Output of a DFT surrogate for materials that may not exist (not first-principles results):

Y2Ir2Cu3Al (space group Cm) by ML-r²SCAN -> ε2^inter(0.75 eV) 51
AuSnSe2 (space group R-3m) by ML-r²SCAN -> ε2^inter(0.75 eV) 4.79
Sc2Ga9Cu4Pd9 (space group C2/m) by ML-r²SCAN -> ε2^inter(0.75 eV) 65
ZrNi4Ga (space group F-43m) by ML-r²SCAN -> ε2^inter(0.75 eV) 62
NbVMo2 (space group Pmma) by ML-r²SCAN -> ε2^inter(0.75 eV) 43.8
Zn6Cu7 (space group R-3m) by ML-r²SCAN -> ε2^inter(0.75 eV) 58
V2SiSe5 (space group R-3m) by ML-r2SCAN+rVV10 -> ε2^inter(0.75 eV) 10.9
CaBaP (space group Cmcm) by ML-r2SCAN+rVV10 -> ε2^inter(0.75 eV) 2.97
Hf2NbMn (space group P4/mmm) by ML-r²SCAN -> ε2^inter(0.75 eV) 59
CaTaTe5RhSe2 (space group Pm) by ML-r2SCAN+rVV10 -> ε2^inter(0.75 eV) 9.9
Ga2Bi5 (space group C2/c) by ML-r²SCAN -> ε2^inter(0.75 eV) 106
Sr2NiGa2 (space group C2/m) by ML-r²SCAN -> ε2^inter(0.75 eV) 39.8
PdTe2Se2 (space group C2/m) by ML-r2SCAN+rVV10 -> ε2^inter(0.75 eV) 29.5
NdZn2 (space group Imma) by ML-r²SCAN -> ε2^inter(0.75 eV) 48.8
Sc7Ti2S2 (space group Imm2) by ML-r²SCAN -> ε2^inter(0.75 eV) 37.6
ZrRhSi2 (space group Immm) by ML-r²SCAN -> ε2^inter(0.75 eV) 32.9
SrHgO3 (space group Pm-3m) by ML-r²SCAN -> ε2^inter(0.75 eV) 7.9
Be12Co8Mo5Pd5 (space group Pmmm) by ML-r²SCAN -> ε2^inter(0.75 eV) 56
Sc8BiSe3S4 (space group R-3m) by ML-r²SCAN -> ε2^inter(0.75 eV) 32.2
Ca6Mg15Al22Ni7 (space group Pmmm) by ML-r²SCAN -> ε2^inter(0.75 eV) 56
Zr2CoRh (space group P21/m) by ML-r²SCAN -> ε2^inter(0.75 eV) 48.6
LaPt2GeSi (space group P4/nmm) by ML-r²SCAN -> ε2^inter(0.75 eV) 38.6
Sc3RuIn3Sn2 (space group P-62m) by ML-r²SCAN -> ε2^inter(0.75 eV) 19.7
Zr2TaRu5B2 (space group P4/mbm) by ML-r²SCAN -> ε2^inter(0.75 eV) 11.4
Y4SiTeO2 (space group P2/m) by ML-r2SCAN+rVV10 -> ε2^inter(0.75 eV) 13.5
Ce4Te3Se (space group R-3m) by ML-r2SCAN+rVV10 -> ε2^inter(0.75 eV) 24.4
Cs16Mg7Pt16Au (space group P2/m) by ML-r²SCAN -> ε2^inter(0.75 eV) 8.7
BaSr12Ti6Tc2Rh4 (space group I4/m) by ML-r²SCAN -> ε2^inter(0.75 eV) 32.5
BaY3Al4 (space group R-3m) by ML-r²SCAN -> ε2^inter(0.75 eV) 18.4
HgTe2Pt8 (space group P-421c) by ML-r²SCAN -> ε2^inter(0.75 eV) 61
Sc4PdPt2In (space group R-3m) by ML-r²SCAN -> ε2^inter(0.75 eV) 46.5
Mg3Cu4Ge2 (space group C2/m) by ML-r²SCAN -> ε2^inter(0.75 eV) 44.5